Surrogate-model predictions

Task: estimate the ML-HSE06 result for a beryllium–silicon defect pair (Be_i–Si_Hf) in polar orthorhombic HfO2 (Pca21).
Answer: binding energy of the complex (energy cost of separating the pair) for Si_Hf′′ + Be_i^{×} ⇌ (Si_Hf-Be_i)′′ 1.38 eV

Q: What does estimated HSE06 give for a tellurium–sulfur defect pair (Te_N–S_N) in wurtzite AlN (P63mc)?
A: The binding energy of the complex (energy cost of separating the pair) for neutral defects is 0.51 eV.